## TaWTeO6 (space group P-31c)
ML-r2SCAN results
cohesive energy: 5.9 eV/atom

## RhZrP (space group Pnma)
ML-r2SCAN results
plasmonic quality factor −ε1/ε2 at 633 nm: 0.0

## Zr6S2N (space group P-31m)
ML-r2SCAN results
ε″(633 nm): 21

## FeSr2AsO6 (space group Fm-3m)
ML-r²SCAN+U shifted to the HSE06 gap results
predicted absorption edge offset above Eg: 0.44 eV

## In2ZnTe2Se2 (space group Fddd)
ML-r²SCAN+rVV10 results
energy separation to the next conduction band: 0.5 eV

## Ga20Cr2La (space group Fd-3m)
ML-r2SCAN results
vibrational contribution to the free energy at 1000 K: -444 meV atom⁻¹

## PtSnSb2 (space group Immm)
ML-r2SCAN results
stiffness coefficient c13: 58 GPa

## Na3FeOs2O9 (space group P-3m1)
ML-r²SCAN+U results
predicted SOC-corrected band gap: 0.0 eV

## C6H4MoN6O8Ca2 (space group I-42m)
ML-r²SCAN+rVV10 shifted to the HSE06 gap results
α_dir(589 nm): 0 per μm

## HfW2 (space group I4/mmm)
ML-r2SCAN results
vibrational contribution to the free energy at 100 K: 23 meV atom⁻¹

## a-Hf0.73Al0.27O0.59N0.85
ML-r²SCAN+rVV10 results
remark: a learned potential made the glass
average bond distance: 2.08 Å

## WNiV2O7 (space group Imma), calculated at 300 K
ML-r²SCAN+U results
phonon frequency below which 50% of the heat is carried: 63 cm⁻¹